Estimates for ideal, clean interfaces

Within ML-estimated r2SCAN+rVV10, VRh3 (100) (Pm-3m)/Ba2PbO4 (001) (I4/mmm) (remark: this method failed a lab check: work of separation) is found to have an ideal work of separation of 2.22 J/m².
Within ML-estimated r2SCAN+rVV10, orthorhombic perovskite-type NaTaO3 (001) covered by Mo (110) (remark: this method failed a lab check: a work of adhesion's change between two substrates) is found to have an ideal work of separation of 1.89 J/m².
Fm-3m Co2FeAl(100) on Pnma ThS2(100) was studied in ML-estimated r2SCAN+rVV10 (remark: this method failed a lab check: work of separation), where its ideal work of separation equals 2.47 J/m².
Within ML-estimated r2SCAN+rVV10, Mo2N (001) (I4_1/amd)/TiTc (110) (Pm-3m) is found to have an ideal work of separation of 4.28 J/m².